At the ML-GW (G0W0 from HSE06) level, Ba1 S5 Zn4 (P2₁3) shows an estimated E_gap of 3.92 eV.

At the ML-PBE0 level, Ba3Ce2O7 (I4/mmm) shows an estimated E_gap of 4.99 eV.

At the ML-DD-RSH-CAM with spin-orbit coupling level, F16 Mn7 (C2/m) shows an estimated E_gap of 3.75 eV.

According to ML-HSE06 hybrid DFT, Al2 O6 Sr1 Te1 (C2/c) has an estimated E_gap of 4.71 eV.